| Crystal | Space group | Theory | Remark | Predicted band gap [eV] |
|---|---|---|---|---|
| Ba2CaH2O4 | R3, #146 | ML-HSE06 hybrid DFT | - | 5.21 |
| NaYSBr2 | Pnma, #62 | ML-HSE06 hybrid DFT | - | 4.26 |
| La6CuSe5 | C2/m | ML-HSE06 hybrid DFT | - | 0.00 |
| Ba4Fe2O (barium iron oxide) | Cmce, #64 | ML-HSE06 hybrid DFT | - | 0.00 |
| Rb2Na2TiSe4 (rubidium sodium titanium selenide) | C222, #21 | ML-HSE06 hybrid DFT | - | 2.83 |
| GaSiSe | R3m | ML-HSE06 hybrid DFT | - | 1.68 |
| C19H38O7 | P1, #1 | ML-DD-r2SCANH | - | 9.45 |
| MgTa2S8O14 | P-1, #2 | ML-GW (G0W0@r2SCAN) | - | 3.61 |
| BaLaAlSiO6 | F-43m, #216 | ML-HSE06 hybrid DFT | - | 5.34 |
| H8C8SCl2O4 | P-1, #2 | ML-HSE06 hybrid DFT | - | 4.15 |
| Ta3SbAs6O19 | P-1, #2 | ML-G0W0 with spin-orbit coupling | - | 4.95 |
| KZnI3 (potassium zinc iodide) | Cmc2_1, #36 | ML-GW (G0W0@r2SCAN) | - | 5.20 |
| Mg3Zn4ON4 | R-3m, #166 | ML-GW (G0W0@r2SCAN) | - | 1.84 |
| Ca2FeOsO10 (calcium iron osmium oxide) | C2/c, #15 | ML-HSE06 hybrid DFT | - | 1.69 |
| RaY2ZnO5 (radium yttrium zinc oxide) | P-4m2, #115 | ML-HSE06 hybrid DFT | - | 4.50 |
| PdSiSb2 | I-42d, #122 | ML-HSE06+D3 | - | 0.00 |
| Cd3P2Se8 | P-4n2, #118 | ML-HSE06+D3 | - | 2.37 |
| Li2YBiTe (lithium yttrium bismuth telluride) | P-3m1, #164 | ML-HSE06 hybrid DFT | - | 0.81 |
| Te2SiO6 | Cmmm, #65 | ML-HSE06 hybrid DFT | - | 3.64 |
| BaNi8Se12 (barium nickel selenide) | Cmc2_1, #36 | ML-HSE06 hybrid DFT | - | 0.00 |
| Ag2Th2N2OSe | P2/c, #13 | ML-HSE06 hybrid DFT | - | 1.98 |
| HoO(NO3) | Aem2, #39 | ML-HSE06 hybrid DFT | 4f levels left out | 4.65 |
| NiNbS2 (nickel niobium sulfide) | P6_3/mmc, #194 | ML-DD-r2SCANH with spin-orbit coupling | - | 0.26 |
| SrLaMnO4 (strontium lanthanum manganese oxide) | Cc, #9 | ML-HSE06 hybrid DFT | - | 1.67 |